Estimates from a network trained on simulations for materials that may not exist (not calculations).

formula & symmetry & method & interband imaginary permittivity ε″ at 1 eV \\
\hline
tetragonal Sr2MgNi7 & No. 115 & ML-r2SCAN & 37.0 \\
tetragonal Cu4Co5 & No. 139 & ML-r2SCAN & 32.2 \\
tetragonal Ac2Ag3In4Ga & No. 115 & ML-r2SCAN & 25.6 \\
SrMgAgGe2 & I-4m2 & ML-r2SCAN & 10.0 \\